Rough figures, taken from calculations and perturbed at random

Crystal; System; Functional; Transition level for +2/+1 relative to the VBM [eV]
α-Al2O3; C in place of one O atom paired with a vacancy on the O site; approximate HSE06; 2.79